Machine-learning estimates, not calculations

polar orthorhombic HfO2, Al on Hf's site next to Lu on Hf's site by ML-HSE06 → pair binding energy for a Fermi level at mid-gap -0.04 eV